All values below are estimates from a machine-learned model of what the named method would give, not calculations or measurements. Some random noise has been added.

At the surrogate DFT (r2SCAN) level, the interfacial segregation energy (energy at the preferred interface site, taking the semiconductor interior as zero) for a substitutional Te atom at the junction of Pt₂Ga₃ (relaxed from COD 7221119) and Ge(001) (remark: an idealized interface) is -2.2 eV.
Going by surrogate DFT (r2SCAN), the interface segregation energy (lowest-energy interface site minus semiconductor bulk site) for interstitial Ru at the buried interface of amorphous HfO₁.₂₂N₀.₅₂-covered SiGe(001) (remark: an idealized interface; a learned potential made the glass) should be about -0.70 eV.
This section concerns S at an interstitial site placed at the Li-on-Si(001) interface (remark: an idealized interface), whose segregation energy (dopant energy at the best interface site minus that inside the semiconductor) in surrogate DFT (r2SCAN) is -5.5 eV.
Checked the surrogate DFT (r2SCAN) segregation energy (energy change on moving the dopant from inside the semiconductor to its most stable interface site) for the Fe interstitial at the interface of Ni₂Si (Co2Si type) on SiGe(001) (remark: an idealized interface) and got -2.18 eV.
Density functional theory with surrogate DFT (r2SCAN) puts the interface segregation energy (lowest-energy interface site minus semiconductor bulk site) for W at an interstitial site at the Si(110) face beneath a layer of ZrC (remark: an idealized interface) at -2.1 eV.
Evaluating the interface segregation energy (lowest-energy interface site minus semiconductor bulk site) for an interface between TiSi (FeB type) and Ge(111) containing C occupying one Ge site (remark: an idealized interface) with surrogate DFT (r2SCAN) gives -1.4 eV.
